Estimates, from a fitted model

Columns: ML-estimated band gap [eV]; ML-estimated heat of formation [eV/atom]; ML-estimated Vickers hardness [GPa]; ML-estimated Debye temperature [K]
ZrS1.2O0.8 | 2.95 -2.64 6.1 399
Ni0.96Co0.04H2SO5 | 4.40 -1.39 3.67 470
Ba4.6Cd0.4In4Te4S7 | 2.23 -1.44 2.30 184
hafnium zinc arsenide (HfZnAs2) | 0.66 -0.70 4.25 274
Sr1.4Ba0.6ZnCu2S2O2 (space group #139) | 2.58 -1.72 4.09 307
magnesium titanium nitride (Mg1.35Ti0.65N2) | 2.40 -1.28 10.3 665
Ba3Na6BeSn3S13 | 3.05 -1.38 1.96 247
K0.1Na1.9O3Ru | 0.37 -1.56 5.3 400
InSSi | 1.65 -0.54 2.61 252
copper gallium indium telluride (CuGa0.78In0.22Te2) | 1.22 -0.35 2.31 219
Zn0.9Mg0.1Cl2 | 6.02 -1.52 0.88 196
Mg4Zn6In4Se13S9 | 2.35 -0.86 2.36 246
KLaSnS4 | 2.73 -1.48 1.77 204
Sr5V3O8.4S3.6Cl | 2.11 -2.69 3.82 335
Cd0.38Zn0.62S0.5Se0.5 | 2.56 -0.86 1.56 251
RbMgSbSe3 | 1.75 -0.97 1.19 167